Output of a DFT surrogate for real and hypothetical materials (not simulated directly).

Q: What does ML-r2SCAN+U give for monoclinic Fe₄ScPr₆LaO₁₈ in P2₁?
A: The conduction-band effective mass is 22.6 m₀.